* interface of In<sub>0.25</sub>Al<sub>0.6875</sub>Ga<sub>0.0625</sub>As<sub>0.4375</sub>P<sub>0.5625</sub> with InGaP (31.25% In), coherently strained to (001)-oriented In<sub>0.4375</sub>Al<sub>0.5625</sub>P: ML-HSE06 with spin–orbit coupling (remark: this method failed a lab check) valence band offset ΔE<sub>v</sub> (positive if lower in In<sub>0.3125</sub>Ga<sub>0.6875</sub>P) -0.18 eV
* Hg0.6875Cd0.0625Mg0.25S0.6875Te0.3125/MgSe on InP(001): ML-HSE06 with spin–orbit coupling (remark: this method failed a lab check) valence band offset ΔE<sub>v</sub> (positive if lower in MgSe) 1.25 eV
* interface of cadmium sulfide with Cd<sub>0.125</sub>Hg<sub>0.875</sub>S<sub>0.0625</sub>Te<sub>0.9375</sub>, coherently strained to (001)-oriented CdTe: ML-HSE06 with spin–orbit coupling (remark: this method failed a lab check) valence band offset ΔE<sub>v</sub> (positive if lower in Cd<sub>0.125</sub>Hg<sub>0.875</sub>S<sub>0.0625</sub>Te<sub>0.9375</sub>) -1.04 eV
* interface of gallium arsenide with AlGaAs (25% Al), coherently strained to (001)-oriented ZnS<sub>0.125</sub>Se<sub>0.875</sub>: ML-HSE06 with spin–orbit coupling (remark: this method failed a lab check) valence band offset ΔE<sub>v</sub> (positive if lower in Al<sub>0.25</sub>Ga<sub>0.75</sub>As) 0.15 eV
* interface of InAlP (37.5% In) with AlAs<sub>0.4375</sub>P<sub>0.1875</sub>Sb<sub>0.375</sub>, coherently strained to (110)-oriented Ge: ML-HSE06 with spin–orbit coupling (remark: this method failed a lab check) valence band offset ΔE<sub>v</sub> (positive if lower in AlAs<sub>0.4375</sub>P<sub>0.1875</sub>Sb<sub>0.375</sub>) -0.92 eV
* interface of AlGaP (18.75% Al) with Al<sub>0.25</sub>Ga<sub>0.75</sub>As<sub>0.5</sub>Sb<sub>0.5</sub>, coherently strained to (001)-oriented Al<sub>0.9375</sub>Ga<sub>0.0625</sub>As: ML-HSE06 with spin–orbit coupling (remark: this method failed a lab check) valence band offset ΔE<sub>v</sub> (positive if lower in Al<sub>0.25</sub>Ga<sub>0.75</sub>As<sub>0.5</sub>Sb<sub>0.5</sub>) -0.89 eV
* interface of germanium with SiGe (3.125% Ge), coherently strained to (001)-oriented Si<sub>0.75</sub>Ge<sub>0.25</sub>: ML-HSE06 with spin–orbit coupling (remark: this method failed a lab check) valence band offset ΔE<sub>v</sub> (positive if lower in Si<sub>0.96875</sub>Ge<sub>0.03125</sub>) 0.92 eV
* CdS0.5Se0.5/MgSe0.9375Te0.0625 on GaAs(001): ML-HSE06 with spin–orbit coupling (remark: this method failed a lab check) valence band offset ΔE<sub>v</sub> (positive if lower in MgSe<sub>0.9375</sub>Te<sub>0.0625</sub>) 0.25 eV
* interface of GeSn (12.5% Sn) with SiGe (56.25% Ge), coherently strained to (001)-oriented GaAs<sub>0.9375</sub>P<sub>0.0625</sub>: ML-HSE06 with spin–orbit coupling (remark: this method failed a lab check) valence band offset ΔE<sub>v</sub> (positive if lower in Si<sub>0.4375</sub>Ge<sub>0.5625</sub>) 0.60 eV
* Hg0.125Mg0.875S/In0.3125Al0.5625Ga0.125P on Si0.03Ge0.97(001): ML-HSE06 with spin–orbit coupling (remark: this method failed a lab check) valence band offset ΔE<sub>v</sub> (positive if lower in In<sub>0.3125</sub>Al<sub>0.5625</sub>Ga<sub>0.125</sub>P) -1.43 eV
* interface of InGaAs (37.5% In) with InAlP (12.5% In), coherently strained to (001)-oriented GaAs: ML-HSE06 with spin–orbit coupling (remark: this method failed a lab check) valence band offset ΔE<sub>v</sub> (positive if lower in In<sub>0.125</sub>Al<sub>0.875</sub>P) 1.00 eV
* Mg0.25Zn0.75O/Mg0.125Cd0.125Zn0.75O on GaN(0001): ML-HSE06 with spin–orbit coupling (remark: this method failed a lab check) valence band offset ΔE<sub>v</sub> (positive if lower in Mg<sub>0.125</sub>Cd<sub>0.125</sub>Zn<sub>0.75</sub>O) -0.14 eV
* interface of ZnCdTe (50% Zn) with CdMgTe (31.25% Cd), coherently strained to (001)-oriented CdTe: ML-HSE06 with spin–orbit coupling (remark: this method failed a lab check) valence band offset ΔE<sub>v</sub> (positive if lower in Cd<sub>0.3125</sub>Mg<sub>0.6875</sub>Te) 0.54 eV
* interface of gallium arsenide with GaAsP (6.25% P), coherently strained to (110)-oriented GaAs: ML-HSE06 with spin–orbit coupling (remark: this method failed a lab check) valence band offset ΔE<sub>v</sub> (positive if lower in GaAs<sub>0.9375</sub>P<sub>0.0625</sub>) 0.02 eV
* interface of gallium arsenide with Zn<sub>0.125</sub>Mg<sub>0.875</sub>S<sub>0.75</sub>Te<sub>0.25</sub>, coherently strained to (001)-oriented GaAs: ML-HSE06 with spin–orbit coupling (remark: this method failed a lab check) valence band offset ΔE<sub>v</sub> (positive if lower in Zn<sub>0.125</sub>Mg<sub>0.875</sub>S<sub>0.75</sub>Te<sub>0.25</sub>) 1.11 eV
* interface of In<sub>0.875</sub>Al<sub>0.125</sub>As<sub>0.0625</sub>P<sub>0.9375</sub> with CdMgSe (18.75% Cd), coherently strained to (001)-oriented InP: ML-HSE06 with spin–orbit coupling (remark: this method failed a lab check) valence band offset ΔE<sub>v</sub> (positive if lower in Cd<sub>0.1875</sub>Mg<sub>0.8125</sub>Se) 1.08 eV